At the ML-GGA-PBEsol level, monoclinic CdScMg₂Li₂AsSe₇ (space group P2₁/c) shows a rigidity modulus of 29.8 GPa. At the ML-r²SCAN level, the (211) surface of TaRu3 (space group Pm-3m) shows a vacuum work function of 4.42 eV. At the ML-r²SCAN+U level, orthorhombic CrAlCoO₄ (110) (space group Imma) shows an E_vac − E_VBM of 4.97 eV. According to ML-r²SCAN, Gd2MgO4 (space group P63mc) has a static k value of 15.3.